Neural-network predictions for real and hypothetical materials

[ML-r²SCAN] Ga-Ti-Cu-In compound GaTiCuIn [P4mm]: spin polarisation of current = -13 %
[ML-r²SCAN+rVV10 shifted to the HSE06 gap] ordered HgTe0.5Se0.5 [C2/c]: birefringence at 589 nm = 0.9
[ML-r²SCAN] Ti4PdN2 (titanium palladium nitride) [Cmcm]: plasmonic quality −ε1/ε2 at 633 nm = 0.1
[ML-r²SCAN] Mg-Al-Zn-Ag compound MgAl2ZnAg3 [P-1]: highest plasma frequency = 6.9 eV
[ML-r²SCAN+rVV10] BeAs2Se4 [R-3m]: vibrational free energy (600 K) = -172 meV/atom
[ML-r²SCAN with spin–orbit coupling] SrGe3Te4 [R3m]: conduction spin splitting = 32 meV
[ML-r²SCAN with spin–orbit coupling] ordered GeTe0.75S0.25 [R-3m]: conduction spin splitting = 0 meV
[ML-r²SCAN] Ac2TaGe2W2N6 [I4/mmm]: interband ε2 (5 eV) = 8.2